Estimates, from a fitted model

For each compound: ML-estimated thermal conductivity [W/(m K)]; ML-estimated Debye temperature [kelvins]
Pm AgVSe2: 0.74, 190
KO8Te2Y (C2/c, no. 15): 2.9, 360
O6SSm2: 2.9, 400
Ge6N11Pr3: 6.0, 480
CBr3: 1.5, 130
silver magnesium gallium selenide AgMg2GaSe4: 1.2, 230
Cr2H6In3KO14: 2.5, 340
ScNiAl: 20, 410
Li0.5Na0.5Ni0.35Fe0.15Co0.5O2: 4.8, 540
strontium lanthanum rhodium oxide Sr1.31La0.69RhO4: 1.9, 380
barium zirconium sulfide Ba3Zr4S11: 1.3, 290
SrTiF3: 2.6, 380
Cu0.68Ag0.3In0.94Ga0.06Te2: 1.6, 180
SiTe3V: 1.4, 220
H10CuO6Cl: 1.9, 380
calcium ytterbium samarium oxide Ca4YbSm3O10 (Cm, no. 8): 2.3, 430